Machine-learning estimates, not calculations

When As_O–I_O in hafnon (hafnium(IV) silicate) is calculated with ML-estimated HSE06, the association energy (E_F at midgap, energy cost of separating the pair) is 1.02 eV. We ran ML-estimated HSE06 on P_Ge–S_Si in zinc-blende Si0.5Ge0.5 (an ordered alloy) (remark: shallow levels aren't counted) and found that its acceptor ionization energy (0/1-) is 1.09 eV. We ran surrogate HSE06 on v_O-mediated I_O diffusion in garnet Y3Al5O12 (space group No. 230) (triply positive) and found that its migration barrier is 2.43 eV. We ran estimated HSE06 on Al_In–Sc_Ga in CuAu-I ordered In0.5Ga0.5As (space group No. 115) (an ordered alloy) and found that its association energy ((Al_In-Sc_Ga)^{0} from Al_In^{0} + Sc_Ga^{0}, energy cost of separating the pair) is 0.02 eV. When Sc on Si's site next to interstitial Fe in beta-Si3N4 (space group P63/m) is calculated with ML-predicted HSE06 (remark: shallow levels aren't counted), the (1+/0) defect level above the top of the valence band is 1.37 eV. We ran surrogate HSE06 on titanium hopping between interstitial positions in orthorhombic disilicon dinitride oxide (space group No. 36) (net charge 0) and found that its migration barrier is 0.83 eV. We ran ML-HSE06 on v_O–v_O in B1 magnesium monoxide (remark: shallow levels aren't counted) and found that its (3+/2+) defect level above the top of the valence band is 2.14 eV. We ran surrogate HSE06 on Sn on Al's site next to Ti on Al's site in wurtzite AlN (space group P63mc) (remark: shallow levels aren't counted) and found that its (1+/0) defect level above the top of the valence band is 4.14 eV. When Ga migration by the vacancy mechanism in In2O3 (space group Ia-3) (bixbyite, on In's site, paired with a vacancy of In, charge -3) is calculated with ML-HSE06, the migration barrier is 2.13 eV. When selenium hopping between interstitial positions in α-quartz silicon(IV) oxide (space group No. 154) (doubly positive) is calculated with ML-predicted r2SCAN, the migration barrier is 0.62 eV. When interstitial Cu next to interstitial Cu in alpha-Al2O3 (space group R-3c) is calculated with ML-HSE06, the association energy ((Cu_i-Cu_i)^{4+} from Cu_i^{2+} + Cu_i^{2+}, energy cost of separating the pair) is -1 eV. When Mo on Ga's site next to interstitial Ni in zinc-blende GaSb (space group F-43m) is calculated with estimated HSE06, the association energy (E_F at midgap, energy cost of separating the pair) is 0.18 eV. We ran ML-HSE06 on Be on Al's site next to interstitial Cr in rhombohedral LaAlO3 (space group R-3c) (remark: shallow levels aren't counted) and found that its acceptor ionization energy (0/1-) is 4.34 eV. When C_O–N_O in β-gallium sesquioxide is calculated with ML-estimated HSE06, the association energy (neutral pair from neutral constituents, energy cost of separating the pair) is 1.56 eV. When B_Hf–Cu_Hf in monoclinic hafnium(IV) oxide (space group No. 14) is calculated with ML-predicted HSE06 (remark: shallow levels aren't counted), the (3-/4-) defect level above the top of the valence band is 3.38 eV. We ran ML-estimated HSE06 on Mn migration by the vacancy mechanism in SiC (space group P63mc) (4H, on Si's site, paired with a vacancy of Si, charge +3) and found that its migration barrier is 5.59 eV. When chromium hopping between interstitial positions in zinc-blende boron monoarsenide (space group No. 216) (doubly positive) is calculated with ML-estimated HSE06, the migration barrier is 1.78 eV. We ran ML-predicted HSE06 on Si_Mo–W_Mo in 2H-moly disulfide (space group No. 194) and found that its association energy (neutral pair from neutral constituents, energy cost of separating the pair) is -0.17 eV. When a pair made of a Zn-on-B substitution and a Cl-on-N substitution in hexagonal BN is calculated with ML-estimated HSE06 (remark: shallow levels aren't counted), the acceptor ionization energy (0/1-) is 4.77 eV. We ran ML-predicted HSE06 on platinum hopping between interstitial positions in zinc-blende indium monophosphide (space group No. 216) (net charge 0) and found that its migration barrier is 0.79 eV. When C on As's site next to Nb on Ga's site in zinc-blende GaAs (space group F-43m) is calculated with ML-predicted HSE06, the association energy (E_F at the CBM, energy cost of separating the pair) is 0.08 eV. We ran ML-predicted HSE06 on La_Zn–Cr_i in sphalerite zinc telluride and found that its association energy (E_F at midgap, energy cost of separating the pair) is 0.25 eV. When In_Zr–Co_i in monoclinic zirconium(IV) oxide is calculated with ML-estimated HSE06 (remark: shallow levels aren't counted), the (1-/2-) defect level above the top of the valence band is 4.91 eV. We ran surrogate r2SCAN on arsenic hopping between interstitial positions in wurtzite gallium mononitride (space group No. 186) (singly positive) and found that its migration barrier is 1.08 eV.